Task: estimate the ML-r²SCAN result for a neutral Ag vacancy in BaAgZn [P63/mmc] (Ag-rich).
Answer: formation enthalpy 0.67 eV

Q: What does ML-r²SCAN+rVV10 give for amorphous Si0.77Zr0.14B0.09O1.52N0.29 (remark: a learned potential made the glass)?
A: The gravimetric density is 2.72 g/cm^3.

Q: What does ML-r²SCAN+rVV10 give for Mg2PdGeO6 [R3]?
A: The estimated electronic band gap is 1.93 eV.

Task: estimate the ML-r²SCAN result for Lu2S3 (lutetium sulfide) [Ia-3].
Answer: average linear thermal expansivity at T = 300 K 7.5 ×10⁻⁶ K⁻¹